# Values estimated by a neural network for real and hypothetical materials (not calculations)

MoGa6Cd in P4/mmm / ML-r²SCAN / ε2^inter(1.25 eV): 36.3
rhombohedral GeC (germanium carbide) in R3m / ML-r²SCAN / conduction-band polaron mass: 0.317 m0
CuInTe2 (001)/LaCu2 (0001) interface / ML-r²SCAN+rVV10 / shortest film–substrate distance: 2.53 angstrom
monoclinic VGdO3 in Pc / ML-r²SCAN+U and HSE06 / maximum e31,f of a clamped film: 0.75 C/m²
monoclinic CrH2Sb3O10 in P2_1/c / ML-r²SCAN+U shifted to the HSE06 gap / static electronic birefringence: 0.084
monoclinic Pt2Ru2Ni24Zr3Mg9 in Cm / ML-r²SCAN / absorption cross section per unit volume of a small sphere in water from 700 to 1350 nm: 3.86 μm²/μm³
Sc3In/F-terminated diamond (110) interface / ML-r²SCAN with HSE06 band edges (remark: this method failed a lab check) / p-type barrier height: 4.49 eV
CoAu6Ca in P4/mmm / ML-r²SCAN / degree of spin polarisation at the Fermi energy: -7 %